* amorphous Zr0.9Hf0.1O2 on InGaAs2: ML-r2SCAN with hybrid band edges (remark: a learned potential made the glass; this method failed a lab check) ΔE$_c$ (Zr$_{0.9}$Hf$_{0.1}$O$_2$ relative to InGaAs$_2$) 2.3 eV
* a-La$_{0.6}$Tb$_{0.4}$O$_{1.5}$/1L MoSe$_2$ interface: ML-r2SCAN with hybrid band edges (remark: a learned potential made the glass; this method failed a lab check; 4f levels left out) ΔE$_c$ (La$_{0.6}$Tb$_{0.4}$O$_{1.5}$ relative to MoSe$_2$) 3.3 eV
* a-AlLuO$_3$/InAs interface: ML-r2SCAN with hybrid band edges (remark: a learned potential made the glass; this method failed a lab check) ΔE$_c$ (AlLuO$_3$ relative to InAs) 3.5 eV
* amorphous Zr0.5Si0.5O1.71N0.19 on Ge: ML-r2SCAN with hybrid band edges (remark: a learned potential made the glass; this method failed a lab check) ΔE$_c$ (Zr$_{0.5}$Si$_{0.5}$O$_{1.71}$N$_{0.19}$ relative to Ge) 2.7 eV
* a-TbNbO$_4$/AlGaAs$_2$ interface: ML-r2SCAN with hybrid band edges (remark: a learned potential made the glass; this method failed a lab check; 4f levels left out) ΔE$_c$ (TbNbO$_4$ relative to AlGaAs$_2$) 0.4 eV
* a-Y$_{0.7}$Zr$_{0.3}$O$_{1.2}$N$_{0.3}$/SiGe interface: ML-r2SCAN with hybrid band edges (remark: a learned potential made the glass; this method failed a lab check) ΔE$_c$ (Y$_{0.7}$Zr$_{0.3}$O$_{1.2}$N$_{0.3}$ relative to SiGe) 1.6 eV
* a-Si$_{0.7}$B$_{0.3}$O$_{1.85}$/SiGe$_3$ interface: ML-r2SCAN with hybrid band edges (remark: a learned potential made the glass; this method failed a lab check) ΔE$_c$ (Si$_{0.7}$B$_{0.3}$O$_{1.85}$ relative to SiGe$_3$) 4.2 eV
* a-Sn$_{0.6}$Hf$_{0.4}$O$_{1.71}$N$_{0.19}$/4H-SiC interface: ML-r2SCAN with hybrid band edges (remark: a learned potential made the glass; this method failed a lab check) ΔE$_c$ (Sn$_{0.6}$Hf$_{0.4}$O$_{1.71}$N$_{0.19}$ relative to 4H-SiC) -1.1 eV
* a-Lu$_{0.8}$B$_{0.2}$O$_{1.5}$/1L MoS$_2$ interface: ML-r2SCAN with hybrid band edges (remark: a learned potential made the glass; this method failed a lab check) ΔE$_c$ (Lu$_{0.8}$B$_{0.2}$O$_{1.5}$ relative to MoS$_2$) 3.3 eV
* a-Al$_{0.7}$In$_{0.3}$O$_{1.5}$/GaSb interface: ML-r2SCAN with hybrid band edges (remark: a learned potential made the glass; this method failed a lab check) ΔE$_c$ (Al$_{0.7}$In$_{0.3}$O$_{1.5}$ relative to GaSb) 0.6 eV
* amorphous Nb0.9Si0.1O2.45 on monolayer MoS2: ML-r2SCAN with hybrid band edges (remark: a learned potential made the glass; this method failed a lab check) ΔE$_c$ (Nb$_{0.9}$Si$_{0.1}$O$_{2.45}$ relative to MoS$_2$) 0.4 eV
* a-B$_{0.7}$Hf$_{0.3}$O$_{1.65}$/4H-SiC interface: ML-r2SCAN with hybrid band edges (remark: a learned potential made the glass; this method failed a lab check) ΔE$_c$ (B$_{0.7}$Hf$_{0.3}$O$_{1.65}$ relative to 4H-SiC) 2.1 eV
* a-HfTiO$_4$/GaAs interface: ML-r2SCAN with hybrid band edges (remark: a learned potential made the glass; this method failed a lab check) ΔE$_c$ (HfTiO$_4$ relative to GaAs) 1.1 eV
* a-La$_{0.8}$Al$_{0.2}$Se$_{1.29}$N$_{0.14}$/4H-SiC interface: ML-r2SCAN with hybrid band edges (remark: a learned potential made the glass; this method failed a lab check) ΔE$_c$ (La$_{0.8}$Al$_{0.2}$Se$_{1.29}$N$_{0.14}$ relative to 4H-SiC) 0.2 eV
* amorphous Sn0.8B0.2O1.38N0.35 on Si: ML-r2SCAN with hybrid band edges (remark: a learned potential made the glass; this method failed a lab check) ΔE$_c$ (Sn$_{0.8}$B$_{0.2}$O$_{1.38}$N$_{0.35}$ relative to Si) -0.4 eV
* a-N$_{0.8}$Al$_{0.2}$O$_{1.1}$/GaN interface: ML-r2SCAN with hybrid band edges (remark: a learned potential made the glass; this method failed a lab check) ΔE$_c$ (N$_{0.8}$Al$_{0.2}$O$_{1.1}$ relative to GaN) 2.7 eV